Estimated by a model fitted to DFT

tetragonal PrOCl(001) grown on orthorhombic BaZnOS(010); ML-estimated r2SCAN+rVV10; interfacial work of separation: 0.46 J m-2
hexagonal TiB2(10-12) grown on rhombohedral CuGaO2(01-12); ML-estimated r2SCAN+rVV10 (remark: this method failed a lab check: work of separation); interfacial work of separation: 2.99 J m-2
hexagonal WN(0001) grown on face-centered cubic Al(111); ML-estimated r2SCAN+rVV10; interfacial work of separation: 5.4 J m-2
tetragonal ZnSnAs2(110) grown on cubic K2SnCl6(100); ML-estimated r2SCAN+rVV10; interfacial work of separation: 0.22 J m-2